# A fitted model's guesses (not calculations)

Q: What does ML-r²SCAN+U and HSE06 give for CdTi(PO4)2 in P-1?
A: The high-frequency dielectric constant ε_∞ is 3.38.

Task: estimate the ML-DFT-HSE06 result for triclinic K3MnO3 in No. 2.
Answer: high-frequency dielectric constant ε_∞ 2.97

Task: estimate the ML-r²SCAN and r²SCAN+rVV10 result for tetragonal AlAs3Zn3 in No. 115.
Answer: high-frequency dielectric constant ε_∞ 12.4

Task: estimate the ML-DFT-HSE06 result for triclinic ordered K0.5Rb0.5Ta1.5Nb1.5O8 in No. 2.
Answer: high-frequency dielectric constant ε_∞ 3.94

Q: What does ML-DFT-HSE06 give for monoclinic Ge2S4Si in No. 14?
A: The high-frequency dielectric constant ε_∞ is 5.93.

Q: What does ML-DFT-r2SCAN give for orthorhombic LaO(NO3) (lanthanum oxynitrate) in No. 54?
A: The electronic dielectric permittivity ε_el (r2SCAN meta-GGA) is 3.40.

Q: What does ML-HSE06, on the structure from r²SCAN+rVV10 give for triclinic AlGa2NaS5 in No. 1?
A: The ε_∞ (HSE06) is 4.42.

Q: What does ML-DFT-HSE06 give for trigonal BiCaO6Ru in No. 163?
A: The high-frequency dielectric constant ε_∞ is 5.70.

Task: estimate the ML-DFT-r2SCAN result for rhombohedral NbPd2ScSn2 in No. 160.
Answer: electronic dielectric permittivity ε_el (r2SCAN meta-GGA) 21.6

Task: estimate the ML-DFT-HSE06 result for KPrGeSe4 in P21.
Answer: high-frequency dielectric constant ε_∞ 5.22

Q: What does ML-DFT-r2SCAN give for rhombohedral Al3Mg2S8Ti in No. 166?
A: The high-frequency dielectric constant ε_∞ is 5.84.

Q: What does ML-DFT-r2SCAN give for C8H5NO5 in P21/c?
A: The electronic dielectric permittivity ε_el (r2SCAN meta-GGA) is 2.98.

Task: estimate the ML-DFT-HSE06 result for rhombohedral ordered Mg0.5Zn0.5Se in No. 160.
Answer: high-frequency dielectric constant ε_∞ 5.10

Q: What does ML-DFT-r2SCAN give for monoclinic N12O37SSn4 in No. 14?
A: The high-frequency dielectric constant ε_∞ is 2.60.

Task: estimate the ML-DFT-r2SCAN result for PbFeP2O7 in P21/c.
Answer: high-frequency dielectric constant ε_∞ 3.45

Q: What does ML-DFT-r2SCAN give for tetragonal Na2O (disodium oxide) in No. 141?
A: The electronic dielectric permittivity ε_el (r2SCAN meta-GGA) is 2.82.